Estimated by a model fitted to DFT

formula, symmetry, case, method, result
c-Si, -, Te_Si–Liᵢ pair, surrogate HSE06, binding energy (positive if they attract) (Fermi level at the conduction band's bottom) 0.43 eV
polar orthorhombic HfO₂, No. 29, In_Hf–Sr_Hf pair, ML-estimated HSE06, binding energy (positive if they attract) (In_Hf(0) + Sr_Hf(+1) → In_Hf–Sr_Hf(+1)) 0.52 eV
alpha-quartz SiO₂, No. 154, Mg_Si–Cuᵢ pair, ML-predicted HSE06, binding energy (positive if they attract) (Fermi level at the valence band's top) 0.81 eV
alpha-Al2O3, R-3c, B on Al's site next to Si on O's site, ML-predicted HSE06, binding energy (positive if they attract) (B_Al(0) + Si_O(+2) → B_Al–Si_O(+2)) 2.98 eV
4H-SiC, -, B_C–Fᵢ pair, ML-HSE06, binding energy (positive if they attract) (B_C(-1) + F_i(-1) → B_C–F_i(-2)) -0.35 eV
c-In₂O₃, -, Mg_In–Crᵢ pair, ML-estimated HSE06, binding energy (positive if they attract) (Mg_In(-1) + Cr_i(+2) → Mg_In–Cr_i(+1)) 1.43 eV
beta-Ga₂O₃, -, Mo_Ga–S_O pair, surrogate HSE06, binding energy (positive if they attract) (Fermi level at the conduction band's bottom) 0.06 eV
ordered Hf₀.₅Zr₀.₅O₂, No. 7, "Ag_Hf–Ti_Hf pair, atomically ordered alloy", ML-estimated HSE06, binding energy (positive if they attract) (between neutral defects) 0.37 eV